Estimates, from a fitted model

# ML-estimated melting point [K]; ML-estimated thermal conductivity λ [W/(m K)]; ML-estimated compression modulus [GPa]
Te8Ta | 966 5.1 29
Cd2Sn | 522 37.8 46
EuGa3Ni2 | 1315 18.0 100
HfBi | 1672 9.5 90
AgPtSi | 1266 21.6 160
TaBe13 | 1976 55 140
CsCaI3 | 925 0.57 13
SrSn3 | 940 12.7 40
ScBi | 1947 22.9 60
Cs8CeO6 [R-3] | 997 0.75 27
IrNa | 1299 36.2 90
KZn3I7 | 662 0.56 13
LuGa2 | 1547 21.2 80
RbAgI2 | 685 0.329 15
GdCo | 1307 12.8 65
Ni0.3Ru0.7 | 1895 57 270
YGe2 | 1400 14.3 76
KIBrNO4 | 547 0.79 17
Sc2Zn11 | 1139 47.5 90
AsF2N | 321 1.89 12
Ti5In3 | 1608 3.14 100
BS3 | 584 5.2 14
CsHf9CSN13 | 2317 3.79 160
LaOs [Pm-3m] | 1817 19.4 100